Machine-learning estimates, not calculations

crystal, theory, remark, result
I41/a BaWO4(001) on I4/mmm Sr3Ti2O7(001), estimated r2SCAN+rVV10, -, work of interfacial separation 0.8 J/m²
cubic magnesium germanide (110) grown on tetragonal barium orthoplumbate (001), estimated r2SCAN+rVV10, -, work of interfacial separation 1.8 J/m²
trigonal Sb2Te(0001) grown on tetragonal copper aluminum disulfide (110), estimated r2SCAN+rVV10, this method failed a lab check: work of separation, work of interfacial separation 0.4 J/m²
Cmcm YGe(001) on P63/mmc Tm(0001), estimated r2SCAN+rVV10, -, work of interfacial separation 2.2 J/m²
orthorhombic zinc orthostannate (001) [spinel (100)] grown on cubic cadmium sulfide (110), estimated r2SCAN+rVV10, -, work of interfacial separation 1.2 J/m²
Cu(001) on LaInO3(001) (orthorhombic perovskite structure), estimated r2SCAN+rVV10, this method failed a lab check: a work of adhesion's change between two substrates, work of separation (WoS) 1.5 J/m²
P63/mmc MoTe2(0001) on C2/m SrBi2O4(100), estimated r2SCAN+rVV10, -, work of interfacial separation 0.3 J/m²
rhombohedral RbNdS2(10-14) grown on tetragonal InPS4(100), estimated r2SCAN+rVV10, -, work of interfacial separation 0.4 J/m²